| crystal | space group | theory | birefringence in the long-wavelength limit |
|---|---|---|---|
| BaSrAg<sub>2</sub>Bi<sub>2</sub>S<sub>6</sub> | #2 | ML-r²SCAN shifted to the HSE06 gap + spin-orbit coupling | 0.171 |